At the ML-r2SCAN+rVV10 level, tetragonal AgZn₂AlS₄ (I4̄2m) shows an energy of formation of -0.9 eV/atom.
According to ML-r²SCAN, orthorhombic Zr₅TaC₆ (Imm2) has an energy of formation of -0.9 eV/atom.
According to ML-HSE06+D3, rhombohedral PbMgO₃ (R3̄) has an energy of formation of -1.6 eV/atom.
At the ML-HSE level, rhombohedral Rb₂₈HgSb₇P₁₄ (R3̄) shows an energy of formation of -0.5 eV/atom.
According to ML-r²SCAN, La2Mg3Ag9 (C222) has an energy of formation of -0.2 eV/atom.
According to ML-r²SCAN, orthorhombic LaHf₃Cu₄P₄ (Pnma) has an energy of formation of -1.0 eV/atom.
According to ML-r²SCAN, monoclinic Co₂(PO₄)F (C2/c) has an energy of formation of -2.0 eV/atom.
At the ML-r²SCAN level, tetragonal VNbCoAgNiSi (P4/nmm) shows an energy of formation of -0.3 eV/atom.
According to ML-r²SCAN, cubic Co₃Al (Pm3̄m) has an energy of formation of -0.2 eV/atom.
At the ML-r²SCAN level, tetragonal Ba₂Zn₄LaSn₃ (P4̄m2) shows an energy of formation of -0.5 eV/atom.
According to ML-r²SCAN, TiNi6Ge (P4/mmm) has an energy of formation of -0.4 eV/atom.
According to ML-r2SCAN+rVV10, orthorhombic SrZnSnS₄ (Imm2) has an energy of formation of -1.2 eV/atom.